Learned estimates of DFT results (not simulated directly).

aluminum gallium oxide glass (Al$_{0.85}$Ga$_{0.15}$O$_{1.5}$); ML-r2SCAN with HSE06's shift (remark: a learned potential made the glass; this method failed a lab check); predicted Tauc gap 4.86 eV
K2Pt3S4 (Cmce); ML-r2SCAN+rVV10; mean lattice thermal conductivity with one isotope of each element at 300 K by the Boltzmann equation in r2SCAN 2.13 W/(m K)
RbLaS2 (10-14) [R-3m] on a BaSe3 (100) [P-42_1m] substrate; ML-r2SCAN+rVV10 with HSE06 band edges; valence offset (film less substrate) -0.43 eV
V3Cr (Fm-3m), (110) surface; ML-r2SCAN; surface energy 2.50 J/m2
P63/mmc WSe2(0001) on P-3m1 CaMg2N2(0001); ML-r2SCAN+rVV10 with HSE06 band edges; valence offset (film less substrate) -0.66 eV
CuTe on ZnS(001); ML-r2SCAN; interface energy 0.74 J/m²
solid solution of niobium in gold at a temperature of 750 K; ML-r2SCAN; free energy of segregation to grain boundaries -0.19 eV
rhombohedral YMo$_6$Te$_8$ (R-3, No. 148); ML-r2SCAN+rVV10; plasma frequency 1.27 eV
HfTiSnN (P-3m1), (0001) surface; ML-r2SCAN+rVV10; surface energy 1.85 J/m2
amorphous Ge36In14Te50; an ML model of a learned potential; density 5.49 g/cm³
InNbTe (P4/nmm), (001) surface; ML-r2SCAN; work function 4.48 eV
tetragonal Ag$_2$CdSiTe$_4$ (I-42m, No. 121); ML-r2SCAN+rVV10; electron effective mass 0.100 m_e
tetragonal Ir$_7$Ca (I-42m, No. 121); ML-r2SCAN, quasi-harmonic to first order; mean linear thermal expansion at 300 K by r2SCAN 7.2 10⁻⁶/K
orthorhombic BaO (Pnma, No. 62), (011) facet, from the bulk band edges; ML-HSE06; ionization potential 3.38 eV
TiN(100)/1L-ZrSe$_2$ contact; ML-r2SCAN+rVV10 with HSE06 band edges (remark: this method failed a lab check); electron barrier 0.18 eV
SnIn$_2$Te$_2$S$_2$ (2L); ML-r2SCAN+rVV10 (remark: this method failed a lab check); work of separation 0.301 J/m²